compound  space group  case  method  remark  result
amorphous Te41Al38Hf21 oxide  -  -  ML-r²SCAN+rVV10  a learned potential made the glass  formation energy -2.40 eV/atom
Ca4GaGe7Pt14Rh2  Pnma  (001) surface plane  ML-RPBE  -  adsorption energy of O by RPBE 0.33 eV